These calculated values have been blurred a little, so none is exact.

As for a H interstitial in cubic diamond (carbon), the (0/-1) defect level below the bottom of the conduction band with approximate HSE06 comes out at 1.47 eV.
Evaluating the (0/-2) defect level below the bottom of the conduction band for O on the As site adjacent to Si on the Ga site in gallium monoarsenide (remark: O_As–Si_Ga(-2) has rearranged away from the named sites) with approximate HSE06 gives about -0.01 eV.
The predicted (+4/+3) defect level below the bottom of the conduction band for Al on the Hf site adjacent to N on the O site in monoclinic hafnium(IV) oxide (P2_1/c) (remark: Al_Hf–N_O(+4) has rearranged away from the named sites), using approximate HSE06, is about 5.16 eV.
Property: (+3/+2) defect level below the bottom of the conduction band; system: La on the Al site adjacent to Si on the Al site in sapphire (aluminum(III) oxide); approximate HSE06 value: about 8.15 eV.
Question: For Sn on Hf's site in monoclinic HfO2 (P21/c), what is the (0/-2) defect level below the bottom of the conduction band in approximate HSE06? Answer: 1.22 eV.
Entry for Mg on the Hf site adjacent to N on the O site in baddeleyite-type hafnium(IV) oxide: approximate HSE06 (0/-3) defect level below the bottom of the conduction band = 3.1 eV.
With the approximate HSE06 functional, the (+2/+1) defect level below the bottom of the conduction band for F on the O site adjacent to Li on the Zn site in indium gallium zinc oxide (P2/m, an ordered alloy) works out to about 3.01 eV.
Within the approximate HSE06 approximation, the (0/-1) defect level below the bottom of the conduction band for Ga on Si's site next to Sc on Si's site in 4H-SiC (P63mc) takes the value 2.58 eV.
For Sn on Hf's site next to interstitial N in monoclinic HfO2 (P21/c), the approximate HSE06 (0/-1) defect level below the bottom of the conduction band is about 3.25 eV.
For the (0/-1) defect level below the bottom of the conduction band for B on the Si site adjacent to an O monovacancy in hafnon (hafnium(IV) silicate), the approximate HSE06 value is 2.3 eV.
The (-1/-2) defect level below the bottom of the conduction band obtained with approximate HSE06 for C on the Si site adjacent to C on the Si site in alpha-quartz silicon(IV) oxide (P3_221) (remark: the host may rearrange around C_Si–C_Si(-1); the host may rearrange around C_Si–C_Si(-2); some electrons of C_Si–C_Si(-2) may be the host's own) is about 0.83 eV.
For N on C's site next to a vacancy of Si in 4H-SiC (P63mc) (remark: N_C–v_Si can rearrange into a lower defect), approximate HSE06 gives the (-2/-3) defect level below the bottom of the conduction band as 0.31 eV.
